# Learned estimates of DFT results (not first-principles results)

tetragonal tin dioxide (101) deposited on cubic magnesium aluminate (110) by ML-r2SCAN+rVV10 (remark: this method failed a lab check) => separation work 2.22 J m-2
Sn3AgLi2Na3S6 (No. 36), (100) slab by ML-RPBE => adsorption energy of atomic hydrogen at the GGA-RPBE level 0.79 eV
Cd3Sn3SbP2Br3 (R3m) by ML-hybrid DFT (HSE06) => estimated VBM–CBM gap 0.92 eV
AlZnPt2 (No. 4), (10-1) slab by ML-r2SCAN+rVV10 => WF 4.82 eV